{"formula": "Rb2Cu2SeS (013)", "sg": "Amm2", "xc": "ML-r²SCAN+rVV10", "surface energy σ [J/m²]": 0.34}